amorphous SiC:H (53 at.% Si, 15 at.% C and 32 at.% H, 2.089 g/cc) | ML-r2SCAN+rVV10 (remark: a learned potential made the glass) | elastic modulus: 89 GPa
Rb4Cs2BiAs (P-6m2) | ML-r2SCAN+rVV10 | m$_{h}$*: 2.3 m0
amorphous Si$_{37.4}$La$_{2.8}$O$_{21.5}$N$_{38.3}$ | ML-r2SCAN+rVV10 (remark: a learned potential made the glass) | elastic modulus: 176 GPa
ZnNiSc (Cmcm) | ML-r2SCAN meta-GGA | predicted E$_{gap}$: 0.0 eV
Zn(0001) on MoB(112) (α-MoB structure) | ML-r2SCAN+rVV10 (remark: this method failed a lab check) | work of separation W$_{sep}$: 2.3 J m⁻²
VNO$_{5}$ (Cc) | ML-r2SCANh | low-frequency dielectric constant: 7
chalcopyrite zinc silicon nitride, point defect P$_{Si}$ | an ML model of the study of a defect (r2SCAN, against HSE06's band edges) (remark: further charges may be stable) | defect formation energy at mid-gap under the most favorable growth conditions: -0.1 eV
Y$_{2}$Te$_{3}$ (yttrium(III) telluride) (P2$_{1}$/m) | ML-HSE06 hybrid DFT | electronic contribution to the dielectric constant: 7.5
SrMg$_{2}$Sb$_{2}$(10$\bar{1}$1) on Cu$_{3}$VS$_{4}$(110) | ML-r2SCAN+rVV10 with HSE06 band edges | valence band offset of SrMg$_{2}$Sb$_{2}$ with respect to Cu$_{3}$VS$_{4}$: 1.2 eV
Cu$_{3}$Te$_{22}$(100) surface (I4/m) | ML-r2SCAN meta-GGA | E$_{vac}$ − E$_{F}$: 4.9 eV
SnIn$_{4}$Sb$_{2}$Se (I$\bar{4}$2m) | ML-r2SCAN+rVV10 | G-modulus: 19 GPa
BiK$_{3}$O (P1), at 300 K | ML-r2SCAN meta-GGA | isotopically pure κ$_{ph}$: 0.5 W/(m·K)
stack with a mixed oxide of lutetium (50%) and promethium (50%) between amorphous SiO$_{2}$ and amorphous HfO$_{2}$ | ML-r2SCAN meta-GGA (remark: a learned potential made the glass; this method failed a lab check; the HfO2 is largely crystalline) | threshold voltage shift: -0.40 V
Al$_{3}$Ga$_{4}$CuLa$_{2}$ (P$\bar{4}$m2), neutral point defect V$_{Cu}$, Cu-rich | ML-r2SCAN meta-GGA | formation enthalpy: 0.6 eV
NiGeIrO$_{6}$(10$\bar{1}$2) surface (P$\bar{3}$1c), from the bulk band edges | ML-HSE06 hybrid DFT | IP: 7.7 eV
amorphous Ge28Se64Te8 | ML-r2SCAN+rVV10 (remark: a learned potential made the glass) | elastic modulus: 14 GPa